ML estimates for known or invented materials:

When glassy Si$_{94}$O$_{6}$ (mass density 2.176 g cm⁻³) is calculated with ML-r²SCAN+rVV10 (remark: a learned potential made the glass), the elastic modulus (E) is 105 GPa. We ran ML-r²SCAN+U on MgV2O4 in I41/a and found that its α$_{V}$/3 at 300 K is 5.2 10⁻⁶/K. We ran ML-HSE06 + spin-orbit coupling on Al0.25Ga0.75As/In0.4375Ga0.5625P on GaAs(001) (remark: this method failed a lab check) and found that its conduction band offset (In$_{0.4375}$Ga$_{0.5625}$P relative to Al$_{0.25}$Ga$_{0.75}$As) is 0.01 eV. We ran ML-r2SCAN meta-GGA on Cd2AlTaO6 in Fm-3m and found that its effective hole mass is 1.77 mₑ. When Cs$_{2}$SrCu$_{2}$F$_{9}$ in Cmc2$_{1}$, #36 is calculated with ML-HSE06 hybrid DFT, the estimated band gap E$_{g}$ is 1.54 eV. When the (11-21) surface of Ca4O2(CO4) in P-3 is calculated with ML-r2SCAN meta-GGA, the ionization potential is 4.39 eV. We ran ML-r2SCAN meta-GGA on the (3 1 -2) Y$_{3}$Zr$_{2}$N$_{4}$ surface in C2/m, #12 and found that its E$_{vac}$ − E$_{F}$ is 2.55 eV. We ran ML-r2SCAN meta-GGA on a neutral vacant N site in ScMoN$_{2}$ in I4$_{1}$/amd, #141 (N-rich limit) and found that its defect formation energy is 2.18 eV. We ran ML-r2SCAN meta-GGA on Li$_{4}$Fe$_{4}$GeBi$_{3}$ in P4mm, #99 and found that its G-modulus is 24.6 GPa. We ran ML-DFT-LDA on Nb$_{12}$Fe$_{40}$Si$_{3}$B$_{12}$ in I4/mcm, #140 and found that its bulk elastic modulus is 267 GPa. We ran ML-BEEF-vdW, on RPBE's structures on the (0 0 1) Ba$_{2}$Sn surface in Pnma, #62 and found that its COOH adsorption energy (BEEF-vdW) is -1.41 eV. When Cu(001)/ScN(001) is calculated with ML-r²SCAN+rVV10 with HSE06 band edges, the electron barrier height is -0.18 eV. We ran ML-r2SCAN meta-GGA on SrSb2O4 in P42/mbc and found that its electron band mass is 1.13 mₑ. When Gd$_{3}$RuO$_{7}$ in Amm2, #38 is calculated with ML-r2SCAN meta-GGA, the electron band mass is 2.25 mₑ. We ran ML-r2SCAN meta-GGA on ScIrH$_{6}$ in R-3m, #166 and found that its formation energy per atom is -0.37 eV/atom. When the interface of Ga$_{0.6875}$In$_{0.3125}$As with AlSb$_{0.375}$As$_{0.625}$, strained to InP (001) is calculated with ML-HSE06 + spin-orbit coupling (remark: this method failed a lab check), the conduction band offset (AlAs$_{0.625}$Sb$_{0.375}$ relative to In$_{0.3125}$Ga$_{0.6875}$As) is 0.77 eV. When the (111) surface of Nb14MoSn in P4/mmm is calculated with ML-r2SCAN meta-GGA, the E$_{vac}$ − E$_{F}$ is 3.90 eV. We ran ML-r2SCAN meta-GGA on the Ge_Al + Al_Ge antisite pair in Al$_{2}$GeO$_{4}$ in Ama2, #40 (charge: 0) and found that its formation energy of a close antisite pair is 1.85 eV. We ran ML-HSE06 hybrid DFT on K$_{2}$YIn$_{2}$Sn$_{2}$F$_{15}$ in C2, #5 and found that its estimated band gap E$_{g}$ is 4.46 eV. We ran ML-r2SCAN meta-GGA on ZrAu$_{3}$Al$_{7}$ in P-62m, #189 and found that its intrinsic resistivity at 300 K is 25.6 μΩ·cm. We ran ML-HSE06 hybrid DFT on Mg2InIrTeO8 in C2 and found that its estimated band gap E$_{g}$ is 2.56 eV. When the (112) surface of Zr2GeSiSe2 in I4/mmm is calculated with ML-RPBE, the energy of oxygen adsorption with the revised Perdew–Burke–Ernzerhof (RPBE) functional is -0.68 eV. When CuGaS2 in I4/mcm is calculated with ML-G0W0 with spin-orbit coupling, the estimated band gap E$_{g}$ is 1.41 eV. When glassy Ge$_{13}$Sb$_{87}$ is calculated with ML-r²SCAN+D3 (remark: a learned potential made the glass), the estimated band gap excluding tail states is 1.05 eV.